Formula, Theory, Remark, Work of separation [J/m²]
bilayer TaTe3, ML-r²SCAN+rVV10, this method failed a lab check, 0.40
stack of two MoCoTeO6 monolayers, ML-r²SCAN+rVV10, this method failed a lab check, 0.54
bilayer SbGeTe3, ML-r²SCAN+rVV10, this method failed a lab check, 0.31
stack of two ZrNI monolayers, ML-r²SCAN+rVV10, this method failed a lab check, 0.26